Learned estimates of DFT results for real and hypothetical materials.

ML-hybrid DFT (HSE06) gives substitutional Zr on the Y site in yttrium fluoroselenide (P2_1/m) (remark: further charges may be stable) an E(+1/0) - E_VBM of 2.2 eV.